ML estimates for known or invented materials.

| crystal | symmetry | case | method | remark | result |
|---|---|---|---|---|---|
| Li2AgAs | Cmcm | (110) surface | ML-r²SCAN+rVV10 | - | IP 3.7 eV |
| a-Ga0.25Sb0.27Se0.48 | - | - | ML-r²SCAN+rVV10 | a learned potential made the glass | dens. 5.2 g/cm3 |
| BaGe2O6 | Cmcm | - | ML-HSE06, on the structure from r²SCAN+rVV10 | - | electronic contribution to the relative permittivity at the HSE06 level 3.5 |
| V3Ir on AlN(000-1) | - | - | ML-r²SCAN with HSE06 band edges | this method failed a lab check | barrier height ΦBn 2.4 eV |